These calculated values have been blurred a little, so none is exact

w-AlN, substitutional Ge on the Al site paired with Ti at a site normally held by Al at nearest-neighbour distance; approximate HSE06; (+1/-1) level measured from the valence band maximum 3.93 eV
wurtzite GaN (P63mc), 1NN complex of one Cd atom in place of a host Ga atom with Ca on the Ga sublattice; approximate HSE06; association energy for Ca_Ga(+1) + Cd_Ga(0) → Ca_Ga–Cd_Ga(+1) 0.06 eV
4H-SiC (P63mc), nitrogen at a carbon site next to oxygen at a carbon site; approximate HSE06; complex binding energy for total charge +2 0.08 eV
alpha-quartz SiO2 (P3221), substitutional Ge on the Si site directly beside F substituting for O; approximate HSE06 (remark: the host may rearrange around F_O(0)); binding energy (positive if they attract) (between neutral defects) 2.21 eV
Si2N2O (Cmc21), Sb migration by the interstitial mechanism, orthorhombic, charge -1; approximate r2SCAN; diffusion barrier (along [0 0 1]) 0.59 eV
ferroelectric orthorhombic HfO2, Zr_Hf-Zr_Hf complex; approximate HSE06; binding energy (Fermi level at the host's own trapped hole's level) -0.21 eV
monoclinic ZrO2, nearest-neighbour pair of N on the O sublattice and substitutional C on the O site; approximate HSE06 (remark: a level of C_O–N_O may be missing); +5/+3 thermodynamic level (from VBM) 2.18 eV
sapphire (Al2O3), Zn_Al-Zr_Al complex; approximate HSE06 (remark: Zn_Al–Zr_Al(-3) has rearranged away from the named sites; some electrons of Zn_Al–Zr_Al(-3) may be the host's own); binding energy (positive if they attract) (Fermi level at the conduction band's bottom) -0.11 eV
bulk hexagonal BN, As_N with a neighbouring V_N in charge state +1; approximate r2SCAN; long-range migration barrier (within the (0 0 1) plane) 4.74 eV
wurtzite ZnO, complex of S in place of one O atom and S on the O site; approximate HSE06; binding energy for E_F pinned at the conduction band's bottom -0.12 eV
ZrSiO4, Pd(i) with charge +2, zircon-type; approximate r2SCAN; rate-limiting migration barrier (along [0 0 1]) 1.23 eV
BeO (P63mc), Na migration by the vacancy mechanism, wurtzite, on Be's site, paired with a vacancy of Be, charge -3; approximate r2SCAN (remark: The guest and the vacancy have formal charges of one sign, so they may repel, and be kept together only by the definition); migration barrier (within the (0 0 1) plane) 2.23 eV
HfZrO4 (Pc), complex of a Ga_Hf substitution and N at an O site, an ordered alloy; approximate HSE06; depth of the +1/-2 level below the CBM 2.63 eV
GeO2, Zr_Ge-V_Ge pair [-4], rutile; approximate HSE06; migration barrier (along [1 1 0]) 3.32 eV
YF3 (Pnma), vacancy-mediated O diffusion, orthorhombic, on F's site, paired with a vacancy of F, charge 0; approximate HSE06; kinetic barrier to long-range diffusion (in all three dimensions) 0.65 eV
monoclinic Ga2O3, Zn on the Ga sublattice directly beside the N-on-O substitution; approximate HSE06 (remark: the host may rearrange around N_O–Zn_Ga(+4)); energy gain upon N_O(+4) + Zn_Ga(0) → N_O–Zn_Ga(+4) 1.63 eV
diamond-cubic Ge (Fd-3m), complex of an arsenic atom occupying a germanium site and a vacancy on the germanium site; approximate HSE06; transition level above valence band (0/-1) -0.4 eV
rutile SnO2 (P42/mnm), vacancy left by a missing O atom paired with a single Nb atom replacing Sn at nearest-neighbour distance; approximate HSE06; pair binding energy for a Fermi level at the conduction band's bottom -0.52 eV
fcc Cu, B interstitial; approximate r2SCAN; kinetic barrier to long-range diffusion (in all three dimensions) 0.83 eV
cubic Y2O3, V_Y vacancy beside a V_O vacancy; approximate HSE06 (remark: the host may rearrange around v_O–v_Y(+2)); position of the +2/-1 level above the VBM 1.67 eV
InP, Ta interstitial with charge +4, zinc-blende, unpaired electrons: 1; approximate r2SCAN; migration barrier (in all three dimensions) 1.98 eV
bixbyite Sc2O3, Al on Sc's site next to F on O's site; approximate HSE06; binding energy (positive if they attract) (Al_Sc(0) + F_O(0) → Al_Sc–F_O(0)) 0.38 eV
litharge-type SnO, B_int(+1); approximate r2SCAN (remark: r2SCAN's barrier changed by +0.57 eV from the smaller supercell to the larger, so it may not be converged in the cell's size); energy barrier for diffusion (excluding formation) (within the (0 0 1) plane) 0.75 eV
cuprite (Cu2O), Mg on Cu's site next to a vacancy of Cu; approximate HSE06; complex binding energy, Mg_Cu(+1) + v_Cu(-1) → Mg_Cu–v_Cu(0) 2.36 eV
crystalline InGaZnO4, with Ga and Zn ordered in rows, complex of one Li atom in place of a host Zn atom and the W_In substitutional defect at nearest-neighbour separation; approximate HSE06; thermodynamic charge transition level (+2/+1) from the valence band 1.91 eV
HfSiO4, mobile interstitial F with charge +1, zircon-type; approximate HSE06; hopping barrier for long-range diffusion (along [1 0 0]) 2.66 eV
GaP (F-43m), Zn_int with charge 0, zinc-blende; approximate r2SCAN; migration energy (in all three dimensions) 1.26 eV
cubic GaAs, substitutional Cu on the Ga sublattice next to Mg substituting for Ga; approximate HSE06; -2/-3 charge-state transition energy above the VBM 0.97 eV
SiGe (F-43m), interstitial Fe, q = 0, ordered zinc-blende, unpaired electrons: 2; approximate r2SCAN (remark: The search reached its limit of time before it had tried every likely hop, so a lower path is likelier than usual); long-range migration barrier (in all three dimensions) 0.98 eV
bulk 2H-MoS2, H at an interstitial site and Ti occupying one Mo site side by side; approximate HSE06; binding energy (positive if they attract) (Fermi level at the valence band's top) 0.37 eV
diamond cubic Si (Fd-3m), Li at an interstitial site and Pt at a site normally held by Si side by side; approximate HSE06 (remark: at or just beyond a band edge in HSE06); +2/+1 level, VBM-referenced 0.53 eV
MgO (Fm-3m), Co interstitial, q = +1, rock-salt, unpaired electrons: 2; approximate HSE06; migration energy (in all three dimensions) 0.27 eV